Machine-learning estimates, not calculations

| Crystal | Symmetry | System | Theory | Remark | Result |
|---|---|---|---|---|---|
| HfZrO4 | Pc | Cu on Hf's site next to Mg on Zr's site, an ordered alloy | ML-predicted hybrid DFT (HSE06) | shallow levels aren't counted | transition level above valence band (-4/-5) 3.28 eV |
| monoclinic O2Zr | - | Mo–Si complex (MoZr–SiZr) | ML-hybrid DFT (HSE06) | shallow levels aren't counted | transition level above valence band (+1/0) 3.43 eV |
| 2H-WSe2 | P63/mmc | Ga on W's site next to Mo on W's site | ML-hybrid DFT (HSE06) | shallow levels aren't counted | transition level above valence band (-1/-2) 0.62 eV |
| GaN | - | Y–O complex (Y_Ga–O_i) | ML-predicted hybrid DFT (HSE06) | shallow levels aren't counted | transition level above valence band (+1/0) 0.37 eV |
| alpha-quartz SiO2 | P3221 | As on Si's site next to Sr on Si's site | estimated hybrid DFT (HSE06) | shallow levels aren't counted | transition level above valence band (-1/-3) 6.17 eV |
| wurtzite AlN | P63mc | Mo on Al's site next to Y on Al's site | ML-estimated hybrid DFT (HSE06) | shallow levels aren't counted | transition level above valence band (0/-1) 4.54 eV |
| zinc blende GeSi | - | Hf–P complex (HfGe–PSi), an ordered alloy | surrogate hybrid DFT (HSE06) | shallow levels aren't counted | transition level above valence band (+1/0) 1.08 eV |
| 3C-SiC | F-43m | F on C's site next to vanadium (V, which isn't a vacancy) on C's site | estimated hybrid DFT (HSE06) | shallow levels aren't counted | transition level above valence band (+1/0) 2.1 eV |